Estimates for ideal, clean interfaces

- I4/mmm Pa(110) on Pm-3m YbIn(111): ML-r2SCAN+rVV10 work of separation 2.45 J/m²
- film of cubic BaMoO3(111) on cubic TiRu(111): ML-r2SCAN+rVV10 work of separation 3.27 J/m²
- R-3 CaSnO3(01-12) on P63/mmc MoSe2(0001): ML-r2SCAN+rVV10 work of separation 0.44 J/m²
- film of orthorhombic K2PtS2(001) on rhombohedral B(01-12): ML-r2SCAN+rVV10 work of separation 0.35 J/m²
- film of 413 MAX phase AlTi4N3(0001) on bcc Mo(110): ML-r2SCAN+rVV10 work of separation 5.7 J/m²
- P42/mnm V8N(100) on Fm-3m HoTe(100): ML-r2SCAN+rVV10 work of separation 2.48 J/m²
- film of hexagonal NbB2(10-11) on cubic VH2(111): ML-r2SCAN+rVV10 work of separation 2.54 J/m²
- film of cubic CdTe(110) on tetragonal Sr4As2O(001): ML-r2SCAN+rVV10 work of separation 0.54 J/m²
- Fd-3m ZrMo2(110) on Fm-3m LaN(100): ML-r2SCAN+rVV10 (remark: this method failed a lab check: work of separation) work of separation 2.57 J/m²
- film of cubic LaNi2(100) on hexagonal Cd(0001): ML-r2SCAN+rVV10 work of separation 1.9 J/m²
- interface between Be(0001) and wolframite-type ZnWO4(010): ML-r2SCAN+rVV10 (remark: this method failed a lab check: a work of adhesion's change between two substrates) work of separation 1.1 J/m²
- P-6m2 MoP(10-11) on I41/amd Mg2NF(100): ML-r2SCAN+rVV10 (remark: this method failed a lab check: work of separation) work of separation 1.37 J/m²
- Fm-3m KF(100) on C2221 Y3TaO7(010): ML-r2SCAN+rVV10 work of separation 0.61 J/m²
- film of cubic InP(100) on tetragonal Ba2CaWO6(001): ML-r2SCAN+rVV10 work of separation 1.3 J/m²
- film of cubic CoSi2(111) on D022 NbGa3(101): ML-r2SCAN+rVV10 work of separation 2.92 J/m²
- P4132 Ta3Al2C(110) on I-4 Ti3Ge(110): ML-r2SCAN+rVV10 work of separation 3.39 J/m²